# A fitted model's guesses for materials that may not exist (not first-principles results)

Al8Cu [I4/mmm]
functional: ML-r²SCAN
elastic constant C66: 41.1 GPa

CaMgSi2 [Pnma]
functional: ML-r²SCAN
elastic constant C66: 44.2 GPa